ML-HSE06 hybrid DFT predicts that Mn2NbTe3 (manganese niobium telluride) (Fm-3m) has a predicted electronic band gap of 0.00 eV.

ML-r2SCAN meta-GGA predicts that V2TeO4(112) (I4/mmm) has a surface energy σ of 0.24 J/m2.

ML-r²SCAN+rVV10 gives Sc2Cr3O12 (scandium chromium oxide) (C2/m) a hole mass of 7.5 m₀.

ML-r²SCAN and r²SCAN+rVV10 gives TlIn3Bi2Se6S2 (Ibca) a static k value of 42.7.

ML-RPBE predicts that the (001) surface of SrLa2O4 (Pnma) has a ΔE_H (RPBE) of 0.84 eV.

ML-r²SCAN, quasi-harmonic to first order predicts that ScZrW8B2 (scandium zirconium tungsten boride) (P6/mmm) has a r2SCAN-calculated average linear thermal expansivity at T = 300 K of 5.1 ×10⁻⁶ K⁻¹.

ML-r2SCAN meta-GGA gives a neutral Ca vacancy in Ga3Ca7 (Im-3m) (Ca-rich) an energy of formation of 1.07 eV.

an ML model of a dielectric-dependent hybrid+SOC predicts that β-Al1.25In0.5Ga0.25O3/β-Al0.5Ga1.5O3 on β-Al1.25In0.25Ga0.5O3(001) (remark: this method failed a lab check) has a valence band discontinuity ΔEv (positive if higher in β-Al1.25In0.5Ga0.25O3) of -0.07 eV.

ML-r2SCAN meta-GGA gives Ca4Si6N12S (I-43m) (remark: without LO-TO splitting) an ω_max(Γ) of 1143 cm⁻¹.

ML-r²SCAN with HSE06 band edges predicts that a vacant germanium site in Ge3N4 (Fd-3m) (in the growth limit that most favours this defect) (remark: further charges may be stable) has a defect formation energy at mid-gap of 7.29 eV.

ML-HSE06 on a learned potential's paths predicts that platinum hopping between interstitial positions in Bi6Te9PdPtS2 (P-1) (ion charge: 1, path: the easiest) has a migration energy of 0.96 eV.

ML-r²SCAN with HSE06 band edges predicts that the interface between WGe2 and AlN (0001) (remark: this method failed a lab check) has a Schottky barrier to the conduction band of 2.71 eV.

ML-r²SCAN on a learned potential's paths predicts that vacancy-mediated barium self-diffusion in Ba2Sc3GeSb3O13 (P-1) (ion charge: 2, path: the easiest) has a migration energy of 1.71 eV.

ML-r²SCAN+rVV10 with HSE06 band edges predicts that a selenium atom occupying an antimony lattice site in AlSb (aluminum antimonide) (P63mc) (remark: further charges may be stable) has a (-/0) thermodynamic transition level above the valence band edge of 1.47 eV.

ML-r2SCAN meta-GGA predicts that the (011) surface of Ba4Pd3Ag (Pmm2) has a surface energy σ of 0.50 J/m2.

ML-r²SCAN, quasi-harmonic to first order predicts that ZnGaSe2 (zinc gallium selenide) (Pmn21) has a r2SCAN-calculated average linear thermal expansivity at T = 300 K of 8.9 ×10⁻⁶ K⁻¹.